Rough figures, taken from calculations and perturbed at random

{"formula": "4H-SiC", "sg": "P63mc", "case": "nearest-neighbor pair of a V_Si vacancy and Mg substituting for Si", "xc": "approximate HSE06", "remark": "Mg_Si–v_Si(-2) can rearrange into a lower defect; Mg_Si–v_Si(-3) can rearrange into a lower defect; Mg_Si–v_Si can rearrange into a lower defect", "transition level above valence band (-2/-3) [eV]": 2.51}
{"formula": "monoclinic HfO2", "case": "N on O's site next to interstitial Cu", "xc": "approximate HSE06", "remark": "N_O–Cu_i(+5) may not be converged", "+5/+4 thermodynamic level (from VBM) [eV]": 0.26}